Surrogate-model predictions

[ML-estimated HSE06] zircon-type HfSiO4, O monovacancy next to La on the Hf sublattice: equilibrium binding energy at the conduction band's bottom = -0.79 eV